Estimates for ideal, clean interfaces

With ML-r2SCAN+rVV10, we obtain for F-43m ZnS(110) on Pm-3m RbCaF3(110) a W_sep of 0.72 J m⁻². Calculations on SnO₂(110) with a TiAl(101) overlayer with ML-r2SCAN+rVV10 (remark: this method failed a lab check: a work of adhesion's change between two substrates) yield a W_sep of 2.87 J m⁻². Calculations on I4/mmm SrGa4(101) on P-3m1 Ge2Sb2Te5(0001) with ML-r2SCAN+rVV10 (remark: this method failed a lab check: work of separation) yield a W_sep of 0.82 J m⁻². With ML-r2SCAN+rVV10, we obtain for BaNiO₃(101̄0) [P6₃/mmc] with a LaPt₂(111) [Fd3̄m] overlayer (remark: this method failed a lab check: work of separation) a W_sep of 3.03 J m⁻². With ML-r2SCAN+rVV10, we obtain for Al(001) on PdCoO2(01−12) (delafossite structure) (remark: this method has passed no lab check, and failed one on pairs that react) a W_sep of 2.81 J m⁻². Calculations on AlAs(110) [F4̄3m] with a Sr₃SiO(001) [Pnma] overlayer with ML-r2SCAN+rVV10 yield a W_sep of 1.02 J m⁻². With ML-r2SCAN+rVV10, we obtain for LaPO₄(001) with a TiAl(101) overlayer (remark: this method failed a lab check: a work of adhesion's change between two substrates) a W_sep of 1.15 J m⁻². With ML-r2SCAN+rVV10, we obtain for Ta₂C(011̄1) [P3̄m1] with a CoGa(110) [Pm3̄m] overlayer a W_sep of 3.44 J m⁻². Calculations on P63mc Ru7B3(0001) on P-3m1 NiTe2(0001) with ML-r2SCAN+rVV10 yield a W_sep of 2.93 J m⁻². Calculations on LaMg₂(100) [Fd3̄m] with an Ag(100) [Fm3̄m] overlayer with ML-r2SCAN+rVV10 yield a W_sep of 1.83 J m⁻². Calculations on Fe(100) [Im3̄m] with a La(0001) [P6₃/mmc] overlayer with ML-r2SCAN+rVV10 yield a W_sep of 2.91 J m⁻². With ML-r2SCAN+rVV10, we obtain for Ca₂SnO₄(010) [Pbam] with a SrZnO₂(001) [Pnma] overlayer a W_sep of 2.77 J m⁻².